Approximate values: calculated results with some random noise added.

We consider P42/mnm NiF2(100) on Fm-3m CaF2(110), for which the approximate r2SCAN+rVV10 with HSE06 band edges band offset CBM(NiF2) − CBM(CaF2) is about -1.93 eV.
Method: approximate r2SCAN+rVV10 with HSE06 band edges; property: band offset CBM(YOF) − CBM(SiO2); structure: R-3m YOF(0001) on P41212 SiO2(101); value: 0.7 eV.
Turning to the Te(10-10)/B2O3(01-11) interface, the approximate r2SCAN+rVV10 with HSE06 band edges band offset CBM(Te) − CBM(B2O3) amounts to about -3.0 eV.
Approximate r2SCAN+rVV10 with HSE06 band edges puts the band offset CBM(MgO) − CBM(InSe) for the MgO(100)/rhombohedral InSe(0001) interface at 4.94 eV.
The short answer is that the approximate r2SCAN+rVV10 with HSE06 band edges band offset CBM(Rb2HgO2) − CBM(YVO4) for the Rb2HgO2(101)/YVO4(100) interface is 1.55 eV.
The band offset CBM(BAs) − CBM(Pr2O2Se) for the BAs(110)/Pr2O2Se(01-11) interface (remark: 4f levels left out), according to approximate r2SCAN+rVV10 with HSE06 band edges, is about -0.67 eV.
Going by approximate r2SCAN+rVV10 with HSE06 band edges, the band offset CBM(SrMg2As2) − CBM(Si) for the SrMg2As2(0001)/Si(111) interface should be about 0.29 eV.
In the case of the Cs2PtC2(10-10)/Al5C3N(0001) interface, the band offset CBM(Cs2PtC2) − CBM(Al5C3N) from approximate r2SCAN+rVV10 with HSE06 band edges is 1.9 eV.
The short answer is that the approximate r2SCAN+rVV10 with HSE06 band edges band offset CBM(InS) − CBM(TiO2) for Pnnm InS(100) on I41/amd TiO2(101) is about -1.7 eV.
This section concerns the Rh2S3(001)/Ag2SeO4(011) interface, whose band offset CBM(Rh2S3) − CBM(Ag2SeO4) in approximate r2SCAN+rVV10 with HSE06 band edges is about -0.17 eV.
For the band offset CBM(Sr2PdO3) − CBM(WSe2) for the Sr2PdO3(101)/WSe2(0001) interface, the approximate r2SCAN+rVV10 with HSE06 band edges value is about 0.84 eV.
Approximate r2SCAN+rVV10 with HSE06 band edges band offset CBM(Ba5Ta4O15) − CBM(MoS2) for P-3m1 Ba5Ta4O15(0001) on P63/mmc MoS2(0001): 3.26 eV.
